Estimates, from a fitted model

compound | ML-estimated Debye temperature [K]
Rb₂ScCoC₄O₆: 362
SeI₂: 113
IrPd2: 338
LaAg₀.₄Au₀.₆Sb₂: 234
Fd-3m Sc0.8Y0.2Ni2: 384
Mn0.9Ir0.1: 402
ZnP: 380
ZnCr3SnSb3As2: 272
Ti0.95Zr0.05Pt8: 270
NiZr₂S₄: 343
Nb0.89Co0.11: 312
TaCrC: 496
SrBi2CoO5: 263
LaPt₀.₆₈Si₁.₃₂: 298
Sc₀.₈B₀.₂: 400
OsO3: 381
CeGaNi₂: 242
CuPbS2: 197
ZrCr: 298
Eu₃LaO₆: 354
KTiNbO5: 467
W₅AsHf₂: 310
Cu₈SnS₆: 269
Na₂GdHg₄: 150